Estimates from a network trained on simulations for materials that may not exist (not first-principles results).

* LaSc₃Nb₆O₁₅ (space group P3₁21, no. 152): ML-DFT-r2SCAN hole effective mass 1.14 m₀
* SrZr0.5Ti0.5O3/BiInO3 on Ba0.5Pb0.5TiO3(001): an ML model of a dielectric-dependent hybrid + SOC (remark: this method failed a lab check) CBM of the second layer relative to the first layer -0.02 eV
* Hf3Mn4Sn3Ir2Pd10 (space group P-1), (010) surface: ML-DFT-r2SCAN adsorption energy of CO calculated with the r²SCAN functional -1.45 eV
* bilayer TaMn₂Te₃: ML-r2SCAN+rVV10 (remark: this method failed a lab check) work of separation 0.333 J/m^2